ML-HSE06 gives a (10-11)-oriented RbGe₃NbO₉ surface [P-6c2, hexagonal] (from the bulk band edges) an ionization energy of 8.2 eV.